magnesium vanadium oxide (Mg3VO4) [#214] | ML-r²SCAN+U+rVV10 | estimated VBM–CBM gap: 2.66 eV
CaMgNbO6Ti [#123] | ML-r²SCAN+U | estimated VBM–CBM gap: 0.00 eV